We used a machine-learned model to estimate what the named method would give for every value below; these are not calculations or measurements. Some random noise has been added.

For the Co interstitial at the interface of Ge(110) with an overlayer of YSi (remark: an idealized interface), the interfacial segregation energy at the ML-estimated r2SCAN level of theory is -2.2 eV.
The ML-estimated r2SCAN functional places the segregation energy (dopant energy at the best interface site minus that inside the semiconductor) for a single N interstitial placed at the EuSi2-on-Si(001) interface (remark: an idealized interface) at -2.8 eV.
The table lists the ML-estimated r2SCAN segregation energy per atom (most stable interface position minus a position inside the semiconductor) for an interface between ScAs (rock salt) and Si(001) containing the Sc_i defect (remark: an idealized interface) as about -2.2 eV.
Next is Zn on a host lattice site at the interface between amorphous Sc0.8Y0.2O1.5 and Si(001) (remark: an idealized interface; a learned potential made the glass), where ML-estimated r2SCAN puts the segregation energy (energy change on moving the dopant from inside the semiconductor to its most stable interface site) at -0.1 eV.
According to ML-estimated r2SCAN, the best-site segregation energy for one W atom in an interstitial position located at the Si(001)/Yb boundary (remark: an idealized interface) equals about -1.1 eV.
Modelling V3Ge (relaxed from COD 1538974) on Si(111) with N on a host lattice site at the interface (remark: an idealized interface) with ML-estimated r2SCAN, one finds that the interface segregation energy (referenced to the dopant inside the semiconductor, negative if the best interface site attracts it) is -3.6 eV.
Density functional theory with ML-estimated r2SCAN puts the segregation energy (negative when the best interface site is more stable than a site inside the semiconductor) for Pd at an interstitial site at the buried interface of PdGe-covered Ge(111) (remark: an idealized interface) at -1.8 eV.
Property: segregation energy per dopant atom; system: one C atom in an interstitial position sitting between the amorphous Zr0.6Tm0.4O1.54N0.17 film and the Si(001) surface (remark: an idealized interface; a learned potential made the glass); ML-estimated r2SCAN value: -3.35 eV.
Entry for O at an interstitial site in the interfacial region of Nb3Ge (A15)/Ge(111) (remark: an idealized interface): ML-estimated r2SCAN interface segregation energy = -1.49 eV.
For the dopant segregation energy of interstitial C at the junction of K and SiGe(110) (remark: an idealized interface), ML-estimated r2SCAN yields -1.7 eV.
According to ML-estimated r2SCAN, the segregation energy per atom (most stable interface position minus a position inside the semiconductor) for TaPd2 on Ge(110) with Se on a host lattice site at the interface (remark: an idealized interface) equals -1.78 eV.
Here the best-site segregation energy for the ZrGe2 (C49)/SiGe(001) interface with C at an interstitial site (remark: an idealized interface) is given by ML-estimated r2SCAN as -1.85 eV.
Our ML-estimated r2SCAN estimate of the segregation energy per dopant atom for Sr5Si3 (relaxed from COD 8101453) on SiGe(001) with one Zn atom in place of a host Si atom at the interface (remark: an idealized interface) is -1.7 eV.
For the interface segregation energy for an extra Mn atom between lattice sites at the boundary between Si(001) and a film of amorphous CaO (remark: an idealized interface; a learned potential made the glass), the ML-estimated r2SCAN value is -0.2 eV.
Next is an interface between Gd3Si5 and Si(110) containing Al at an interstitial site (remark: an idealized interface), where ML-estimated r2SCAN puts the minimum segregation energy (interface minus semiconductor interior, at the most favourable site) at -2.29 eV.
